Within ML-r²SCAN+rVV10, Cd(0001) on SiO2(111) (α-cristobalite structure) (remark: this method failed a lab check) is found to have a W_sep of 0.4 J m⁻². Within ML-r²SCAN+rVV10, Co (0001)/Ti2N (101) (anti-rutile type) (remark: this method failed a lab check) is found to have a W_sep of 3.4 J m⁻². Within ML-r²SCAN+rVV10, K (110)/NiSi (111) (MnP type) (remark: this method failed a lab check) is found to have a W_sep of 1.3 J m⁻². Within ML-r²SCAN+rVV10, TiN (001)/Sn-terminated CaSnO3 (010) (orthorhombic perovskite type) (remark: this method failed a lab check) is found to have a W_sep of 2.5 J m⁻². Sr (001)/TiB (101) (FeB type) was studied in ML-r²SCAN+rVV10 (remark: this method failed a lab check), where its W_sep equals 1.8 J m⁻². V (110)/PtSi (111) (MnP type) was studied in ML-r²SCAN+rVV10 (remark: this method failed a lab check), where its W_sep equals 4.3 J m⁻². Au (001)/Ti-terminated Ti2AlC (0001) (211 MAX type) was studied in ML-r²SCAN+rVV10 (remark: this method failed a lab check), where its W_sep equals 4.6 J m⁻². Fe(110) on MoSi2(101) (molybdenum disilicide structure) was studied in ML-r²SCAN+rVV10 (remark: this method failed a lab check), where its W_sep equals 4.3 J m⁻². Within ML-r²SCAN+rVV10, Ca(111) on MgF2(101) (rutile structure) (remark: this method failed a lab check) is found to have a W_sep of 0.8 J m⁻². Sn (100)/ZrSi (111) (FeB type) was studied in ML-r²SCAN+rVV10 (remark: this method failed a lab check), where its W_sep equals 1.7 J m⁻². Sb (0001)/RuO2 (101) (rutile type) was studied in ML-r²SCAN+rVV10 (remark: this method failed a lab check), where its W_sep equals 0.8 J m⁻². Within ML-r²SCAN+rVV10, Fe(110) on LiNbO3(11−20) (lithium niobate structure) (remark: this method failed a lab check) is found to have a W_sep of 1.8 J m⁻².